Estimates for ideal, clean interfaces

{"compound": "BaO-terminated BaSnO3(001)–Pb(001) interface", "method": "ML-predicted r2SCAN+rVV10", "remark": "this method failed a lab check: a work of adhesion's change between two substrates", "work of separation [J/m²]": 0.52}
{"compound": "Pd(110) [Fm-3m]/CaTiO3(001) [Pnma] junction", "method": "ML-predicted r2SCAN+rVV10", "remark": "this method failed a lab check: work of separation", "work of separation [J/m²]": 1.39}